Estimated by a model fitted to DFT

With surrogate r2SCAN+rVV10, we obtain for Be(0001) on CaTiO3(001) (orthorhombic perovskite structure) (remark: this method failed a lab check: a work of adhesion's change between two substrates) a separation work of 1.07 J/m².